To the reader: each result here is what a machine-learned model estimates the named functional would give, not a calculation or measurement. Some random noise has been added.

The ML-estimated HSE06 result for the defect binding energy (pair and separate parts all uncharged, positive means bound) of a pair of adjacent defects in SiGe comprising the S-on-Si substitution and Co substituting for Si is 1.9 eV.
Applied to Pd substituting for Ge and Be occupying one Ge site on neighbouring sites in Ge (Fd-3m), ML-estimated HSE06 gives the binding energy (energy released when two neutral defects form a neutral pair) as 0.5 eV.
[ML-estimated HSE06] The neutral-state binding energy for a complex of substitutional Au on the Ge site and interstitial vanadium at nearest-neighbour separation in SiGe is 1.8 eV.
ML-estimated HSE06 puts the trapping energy (energy released when the neutral cluster binds one more neutral interstitial) for Pt at an interstitial site trapped by the vacancy-dopant cluster P2V in Ge at 4.21 eV.
If ML-estimated HSE06 is used for the complex formed when the H_i defect joins a vacant site bordered by one Zn in substitutional positions in Ge, the resulting neutral-interstitial binding energy is 1.90 eV.
ML-estimated HSE06 puts the attachment energy (one extra neutral interstitial joining a neutral cluster, positive if bound) for Al at an interstitial site held at a vacancy with one Zn on neighbouring lattice sites in Si at 4.99 eV.
ML-estimated HSE06 defect-defect binding energy for the Te_Ge substitutional defect and Cl occupying one Ge site in adjacent positions in the Ge lattice (remark: all defects neutral): about 1.7 eV.
Result for a single Au interstitial held at a cluster of two N substituted next to a vacancy in germanium (remark: all defects neutral), ML-estimated HSE06 level, interstitial-to-cluster binding energy: 3.86 eV.
